Estimates for ideal, clean interfaces

At the ML-predicted r2SCAN+rVV10 level, cubic FeNi₃ (110)/cubic Co₂FeAl (110) shows a work of separation of 4.22 J/m².

According to ML-predicted r2SCAN+rVV10, Cmcm TiSi2(010) on Pnma BaI2(100) (remark: this method failed a lab check: work of separation) has a work of separation of 0.63 J/m².

At the ML-predicted r2SCAN+rVV10 level, monoclinic NbAs₂ (001)/rhombohedral Ni₃C (011̄2) shows a work of separation of 4.08 J/m².

At the ML-predicted r2SCAN+rVV10 level, cubic Rb₂PtCl₆ (110)/orthorhombic HfGeTe₄ (010) shows a work of separation of 0.14 J/m².

According to ML-predicted r2SCAN+rVV10, cubic PrMg₂ (111)/orthorhombic Zn₂SnO₄ (101) [spinel (111)] (remark: this method failed a lab check: work of separation) has a work of separation of 2.91 J/m².

At the ML-predicted r2SCAN+rVV10 level, Tl (0001) on top of S-terminated Ti₂SC (0001) (remark: this method has passed no lab check, and failed one on pairs that react) shows a work of separation of 1.13 J/m².

According to ML-predicted r2SCAN+rVV10, cubic YbIn (110)/hexagonal K₃Bi (0001) (remark: this method failed a lab check: work of separation) has a work of separation of 0.75 J/m².

According to ML-predicted r2SCAN+rVV10, cubic TiIr₃ (111)/monoclinic TaSb₂ (101̄) has a work of separation of 2.53 J/m².

At the ML-predicted r2SCAN+rVV10 level, Pbcn Mo2C(010) on P6/mmm SrAg5(11-21) shows a work of separation of 2.6 J/m².

According to ML-predicted r2SCAN+rVV10, hexagonal TaB₂ (0001)/rhombohedral NaInS₂ (101̄4) (remark: this method failed a lab check: work of separation) has a work of separation of 2.27 J/m².

At the ML-predicted r2SCAN+rVV10 level, tetragonal TaMoN (001)/monoclinic Nb₂Se (100) shows a work of separation of 1.57 J/m².

At the ML-predicted r2SCAN+rVV10 level, I4/m Ti5Se4(110) on Pm-3m LaSn3(111) shows a work of separation of 0.98 J/m².

At the ML-predicted r2SCAN+rVV10 level, tetragonal ThOSe (001)/trigonal La₂O₂Se (011̄1) shows a work of separation of 0.6 J/m².

At the ML-predicted r2SCAN+rVV10 level, cubic YIr₂ (110)/rhombohedral SnSb₂Te₄ (0001) (remark: this method failed a lab check: work of separation) shows a work of separation of 2.32 J/m².

According to ML-predicted r2SCAN+rVV10, triclinic Te₃SeO₈ (001)/SnSe (100) [Pnma] has a work of separation of 0.26 J/m².

According to ML-predicted r2SCAN+rVV10, cubic PdSb₂ (111)/cubic Be₂C (111) (remark: this method failed a lab check: work of separation) has a work of separation of 1.25 J/m².